Compound & Functional & Remark & Predicted optical gap E_opt from Tauc extrapolation [eV] \\
\hline
glassy silicon zirconium zinc oxide (Zr/(Si+Zr+Zn) = 0.32, Zn/(Si+Zr+Zn) = 0.11) & ML-r2SCAN with HSE06's shift & a learned potential made the glass; this method failed a lab check & 5.72 \\
amorphous Al83Ca10B7 oxynitride with 71% N & ML-r2SCAN with HSE06's shift & a learned potential made the glass; this method failed a lab check & 4.03 \\
glassy Al-Sc-La-O (cation ratio Al:Sc:La = 68:22:10) & ML-r2SCAN with HSE06's shift & a learned potential made the glass; this method failed a lab check & 6.04 \\
glassy S-Si-As (41 at.% Si and 11 at.% As, balance S) & ML-r2SCAN with HSE06's shift & a learned potential made the glass; this method failed a lab check & 2.36 \\
glassy Se-Sb-As (35 at.% Sb and 7 at.% As, balance Se) & ML-r2SCAN with HSE06's shift & a learned potential made the glass; this method failed a lab check & 1.36 \\
glassy Sb-P-As (18 at.% P and 7 at.% As, balance Sb) & ML-r2SCAN with HSE06's shift & a learned potential made the glass; this method failed a lab check & 0.27 \\
glassy hafnium tantalum aluminum silicon oxide (Ta/(Hf+Ta+Al+Si) = 0.22, Al/(Hf+Ta+Al+Si) = 0.12, Si/(Hf+Ta+Al+Si) = 0.05) & ML-r2SCAN with HSE06's shift & a learned potential made the glass; this method failed a lab check & 5.03 \\
glassy niobium bismuth silicon oxide (Bi/(Nb+Bi+Si) = 0.32, Si/(Nb+Bi+Si) = 0.09) & ML-r2SCAN with HSE06's shift & a learned potential made the glass; this method failed a lab check & 3.95 \\
glassy Se-Ba (48 at.% Ba, balance Se) & ML-r2SCAN with HSE06's shift & a learned potential made the glass; this method failed a lab check & 2.69 \\
glassy yttrium phosphorus silicon oxide (P/(Y+P+Si) = 0.17, Si/(Y+P+Si) = 0.14) & ML-r2SCAN with HSE06's shift & a learned potential made the glass; this method failed a lab check & 5.99 \\
amorphous Ge28As29Te27Se16 & ML-r2SCAN with HSE06's shift & a learned potential made the glass; this method failed a lab check & 0.73 \\
glassy Se-Ge-Sb (19 at.% Ge and 3 at.% Sb, balance Se) & ML-r2SCAN with HSE06's shift & a learned potential made the glass; this method failed a lab check & 1.68 \\
glassy phosphorus germanium oxide (P0.96Ge0.04O2.48) & ML-r2SCAN with HSE06's shift & a learned potential made the glass; this method failed a lab check & 6.66 \\
glassy phosphorus aluminum bismuth oxide (Al/(P+Al+Bi) = 0.21, Bi/(P+Al+Bi) = 0.19) & ML-r2SCAN with HSE06's shift & a learned potential made the glass; this method failed a lab check & 5.22 \\
glassy BBaSiON (26.9 at.% B, 12.8 at.% Ba, 7.6 at.% Si, 21.6 at.% O and 31.1 at.% N) & ML-r2SCAN with HSE06's shift & a learned potential made the glass; this method failed a lab check & 4.14 \\
glassy silicon boron zirconium oxide (B/(Si+B+Zr) = 0.37, Zr/(Si+B+Zr) = 0.24) & ML-r2SCAN with HSE06's shift & a learned potential made the glass; this method failed a lab check & 5.87 \\